Estimates for ideal, clean interfaces

Q: What does ML-estimated r2SCAN+rVV10 give for LaSe(100) deposited on Bi2Se3(0001) (remark: this method failed a lab check: work of separation)?
A: The work of separation (WoS) is 0.94 J/m².

Q: What does ML-estimated r2SCAN+rVV10 give for Pt2Si(112) deposited on FePt(101)?
A: The work of separation (WoS) is 3.1 J/m².

Q: What does ML-estimated r2SCAN+rVV10 give for Pd2Si(10-10) deposited on CrSb(10-10)?
A: The work of separation (WoS) is 2.11 J/m².

Q: What does ML-estimated r2SCAN+rVV10 give for Pm-3m NdZn(110) on Fd-3m MgSc2S4(110) (remark: this method failed a lab check: work of separation)?
A: The work of separation (WoS) is 1.38 J/m².